These calculated values have been blurred a little, so none is exact.

Note that the approximate HSE06 hybrid DFT pairing energy (positive = bound) for neutral defects for hafnium-site titanium adjacent to oxygen-site nitrogen in hafnon (hafnium orthosilicate) is -0.3 eV.
For a hafnium monovacancy adjacent to hafnium-site titanium in orthorhombic hafnia (HfO2) (Pca21, orthorhombic) (remark: the host may rearrange around Ti_Hf–v_Hf(0); Ti_Hf–v_Hf can rearrange into a lower defect; v_Hf(0) can rearrange into a lower defect; the host may rearrange around v_Hf(0); v_Hf can rearrange into a lower defect), the pairing energy (positive = bound) for neutral defects at the approximate HSE06 hybrid DFT level of theory is about 0.58 eV.
Note that the approximate HSE06 hybrid DFT pairing energy (positive = bound) for neutral defects for a lanthanum monovacancy adjacent to lanthanum-site zirconium in A-type lanthana (remark: the host may rearrange around Zr_La–v_La(0); a level of Zr_La(0) may be missing; the host may rearrange around v_La(0)) is about 5.22 eV.
Using approximate HSE06 hybrid DFT, we find that the pairing energy (positive = bound) for neutral defects for aluminum-site hafnium adjacent to aluminum-site calcium in alpha-aluminum oxide (R-3c, rhombohedral) is 6.92 eV.
Our approximate HSE06 hybrid DFT estimate of the pairing energy (positive = bound) for neutral defects for selenium-site chlorine adjacent to selenium-site chlorine in zinc-blende ZnSe (remark: the host may rearrange around Cl_Se–Cl_Se(0)) is 0.01 eV.
In the approximate HSE06 hybrid DFT description of Al on Zr's site next to C on O's site in HfZrO4 (Pc, an ordered alloy), the pairing energy (positive = bound) for neutral defects is 3.33 eV.
As for Mg on Ga's site next to S on O's site in β-Ga2O3 (C2/m), the pairing energy (positive = bound) for neutral defects with approximate HSE06 hybrid DFT comes out at about 0.64 eV.
The approximate HSE06 hybrid DFT data give the pairing energy (positive = bound) for neutral defects for Mg on Ti's site next to a vacancy of Sr in tetragonal SrTiO3 (I4/mcm) (remark: sensitive to the host's soft mode; the perfect host can distort, which the reference lacks; the host may rearrange around Mg_Ti–v_Sr(0); the host may rearrange around Mg_Ti(0); the host may rearrange around v_Sr(0)) as 0.53 eV.
The value we adopt for the approximate HSE06 hybrid DFT pairing energy (positive = bound) for neutral defects of hafnium-site titanium adjacent to oxygen-site fluorine in m-hafnia is about 2.7 eV.
Going by approximate HSE06 hybrid DFT, the pairing energy (positive = bound) for neutral defects for aluminum-site zinc adjacent to aluminum-site zinc in alpha-aluminum oxide (R-3c, rhombohedral) should be about 0.60 eV.
At the approximate HSE06 hybrid DFT level, the pairing energy (positive = bound) for neutral defects for a vacancy of O next to interstitial H in tetragonal SrTiO3 (I4/mcm) (remark: sensitive to the host's soft mode; the perfect host can distort, which the reference lacks; the atom fills the vacancy) is 1.80 eV.
Approximate HSE06 hybrid DFT puts the pairing energy (positive = bound) for neutral defects for an oxygen monovacancy adjacent to an oxygen monovacancy in monoclinic ordered Hf0.5Zr0.5O2 (Pc, monoclinic, compositionally ordered alloy) at -0.01 eV.
What does approximate HSE06 hybrid DFT give for the pairing energy (positive = bound) for neutral defects of a sulfur monovacancy adjacent to molybdenum-site tungsten in 2H-molybdenum disulphide (P63/mmc, hexagonal)? -0.1 eV.
In the case of B on Ge's site next to Si on Ge's site in diamond-cubic Ge (Fd-3m), the pairing energy (positive = bound) for neutral defects from approximate HSE06 hybrid DFT is about -0.05 eV.
Going by approximate HSE06 hybrid DFT, the pairing energy (positive = bound) for neutral defects for indium-site germanium adjacent to oxygen-site carbon in cubic indium(III) oxide should be about 0.99 eV.
For the pairing energy (positive = bound) for neutral defects for an oxygen monovacancy adjacent to cerium-site scandium in ceria (cerium dioxide) (remark: a lower state of Sc_Ce–v_O(0) may be missing; a lower state of v_O(0) may be missing), the approximate HSE06 hybrid DFT value is about 2.70 eV.
Entry for a magnesium monovacancy adjacent to oxygen-site fluorine in periclase (magnesia): approximate HSE06 hybrid DFT pairing energy (positive = bound) for neutral defects = about 7.31 eV.
We consider In on Si's site next to Se on Si's site in diamond cubic Si (Fd-3m), for which the approximate HSE06 hybrid DFT pairing energy (positive = bound) for neutral defects is 1.97 eV.
